- MgNb2V2O8 (P21212): ML-hybrid DFT (HSE06) ε∞ 5.42
- monoclinic AgCo5O8 (Pm): ML-DFT (r2SCAN) (remark: without LO-TO splitting) highest phonon wavenumber at q = 0 (without LO–TO splitting) 704 1/cm
- Ni(100) contact to 1L PdSe2: ML-r2SCAN+rVV10 ideal work of separation (unrelaxed) 3.41 J/m²
- La4Gd4Cu4HfTiO20 (P-1): ML-r2SCAN+U, with HSE06's ε∞ ε(0) 28.2
- rhombohedral Ti3Se4(01-18) slab (R-3m): ML-r2SCAN+rVV10 specific surface energy 0.68 J/m²
- AlxGa1−xP (x = 0.125)/In0.0625Al0.5Ga0.4375As on GaAs(001): ML-HSE06 with spin–orbit coupling (remark: this method failed a lab check) conduction band offset of the second layer with respect to the first layer 0.35 eV
- interface between a-HfO2 and InSb: ML-r2SCAN with hybrid band edges (remark: a learned potential made the glass; this method failed a lab check) conduction-edge offset (insulator relative to the semiconductor) 3.24 eV
- tetragonal Pd5TlS(0 0 1) slab (P4/mmm): ML-DFT (r2SCAN) specific surface energy 0.78 J/m²
- orthorhombic Cu2ZnSiTe2S2 (Fmm2): ML-DFT (r2SCAN) average electron effective mass 0.29 mₑ
- triclinic Sr3Ga2Mo3Ru2O15 (P-1): ML-DFT (r2SCAN) bulk modulus B0 159 GPa
- tetragonal barium trisulfide (BaS3) (P-42_1m), (0 0 1) slab: ML-r2SCAN+rVV10 valence band maximum below the vacuum level 5.65 eV
- Mo3P (I-42m), (110) surface: ML-DFT (r2SCAN) specific surface energy 2.00 J/m²
- monoclinic La5YP6 (C2/m): ML-r2SCAN+rVV10 G 50 GPa
- P4/nmm LiOH(001) on C2/m CuAl(001): ML-r2SCAN+rVV10 (remark: this method failed a lab check) ideal work of separation 0.67 J/m²
- monoclinic LaNiBr5 (C2/c): ML-r2SCAN+U and HSE06 ε∞ 3.73
- a-Ge22Sn16Si4Te58: ML-r2SCAN+rVV10 (remark: a learned potential made the glass) tensile modulus 24.5 GPa